Estimates, from a fitted model

Table. ML-estimated shear wave velocity [m/s].
Al2Cu2Bi3Se = 1614
trigonal Sc2SeO2 [P-3m1] = 3784
Zn2SnSiAs4 = 2752
K8Zn9.43Cu8.57Sb28 = 1839
TiSbFeO = 2634
Ba3Be2W3O14 = 2432
Ca3Cr2(TiO4)3 = 4715
Ga4InSb5 = 2339